Machine-learning estimates, not calculations

Q: What does ML-predicted HSE06 give for P on Hf's site next to interstitial Fe in baddeleyite-type HfO2 (remark: shallow levels aren't counted)?
A: The energy of the +5/+4 transition above the valence band top is 0.73 eV.